Crystal  Space group  Case  Functional  Remark  Result
amorphous antimony-phosphorus-tellurium (28 at.% Sb, 10 at.% P and 62 at.% Te)  -  -  ML-r2SCAN+rVV10  a learned potential made the glass  density 5.64 g/cm³
LiAs3AuSO12  C2/c  -  ML-r2SCAN+rVV10  -  effective mass (holes) 8.6 m_0
BeTa2Sb2O9  C2/c  at a temperature of 300 K  ML-DFT (r2SCAN)  -  isotopically pure lattice thermal conductivity 2.57 W/(m·K)
junction between β-Ga1.5In0.5O3 and β-Ga1.75Al0.25O3 (substrate: β-Ga2O3(−201))  -  -  an ML model of a dielectric-dependent hybrid with spin–orbit coupling  this method failed a lab check  valence band discontinuity ΔE_v (positive if higher in β-In0.5Ga1.5O3) 0.33 eV
a-SiO2/a-HfO2 interface with Ag–Tl oxide interlayer (cation ratio 50:50)  -  -  ML-DFT (r2SCAN)  a learned potential made the glass; this method failed a lab check; the HfO2 is largely crystalline  threshold voltage shift -1.009 V
PdBi2/monolayer MoSi2N4  -  -  ML-r2SCAN+rVV10  -  unrelaxed work of separation W_sep 0.31 J m-2
LaLuO3(100) (Pnma) on a WSe2(0001) (P63/mmc) substrate, coincidence cell 2  -  -  ML-r2SCAN+rVV10 with HSE06 band edges  -  valence band discontinuity ΔE_v (positive if higher in LaLuO3) -1.40 eV
a-SiO2/a-HfO2 interface with Po–Nb oxide interlayer (cation ratio 75:25)  -  -  ML-DFT (r2SCAN)  a learned potential made the glass; this method failed a lab check; the HfO2 is largely crystalline  threshold voltage shift -0.855 V
a-Hf23.3Al14.7Sc2.9O31.3N27.8  -  -  ML-r2SCAN+rVV10  a learned potential made the glass  Young's modulus E 166 GPa
OsPd6Zn  P4/mmm  -  ML-DFT (r2SCAN)  -  estimated energy gap 0.00 eV
indium trifluoride  R-3c  V_In^{0} center, In-rich limit  ML-DFT (r2SCAN)  -  energy of formation 14.45 eV
Al3Sc(111) on Ca-ended CaSnO3(010) (orthorhombic perovskite structure)  -  -  ML-r2SCAN+rVV10  this method failed a lab check  W_sep 1.14 J m-2
junction between In0.3125Ga0.6875As0.75Sb0.25 and InP (substrate: InP(001))  -  -  ML-HSE06 with spin–orbit coupling  this method failed a lab check  valence band discontinuity ΔE_v (positive if higher in In0.3125Ga0.6875As0.75Sb0.25) 0.71 eV
NiAl(110)–wolframite-structured MgWO4(010) interface  -  -  ML-r2SCAN+rVV10  this method failed a lab check  W_sep 0.62 J m-2
Ta4GaC2  Cmcm  -  ML-DFT (r2SCAN)  -  electrical resistivity at 300 K 42.8 μΩ·cm
FePtAl  P63/mmc  (0001)-oriented surface  ML-DFT (r2SCAN)  -  WF 4.16 eV
α-Ga2O3(0001)/LaOs2 interface  -  -  ML-DFT (r2SCAN)  -  interfacial energy σ -3.25 J m-2
Ga2Fe2HgO7  P-3  -  ML-r2SCAN+rVV10  -  estimated energy gap 1.63 eV
R3m NiS(02-21) on F-43m GaP(110)  -  -  ML-r2SCAN+rVV10 with HSE06 band edges  this method failed a lab check  Schottky barrier to the conduction band 1.37 eV
Mg4IrPdIn2  P-6m2  (10-12)-oriented surface  ML-DFT (r2SCAN)  -  γ_surf 1.03 J m-2
Ag3MoBr8  Amm2  -  ML-hybrid DFT (HSE06)  -  estimated energy gap 0.00 eV
Ga2AsP(110)/Hf3Ge2 interface  -  -  ML-DFT (r2SCAN)  -  interfacial energy σ 0.60 J m-2
Y17Mo3PtO35F  P1  -  ML-DFT (r2SCAN)  -  estimated energy gap 1.36 eV
AgAuO2  P21/c  Sr_Ag center  ML-r2SCAN with HSE06 band edges  further charges may be stable  (+1/0) CTL above the VBM 1.78 eV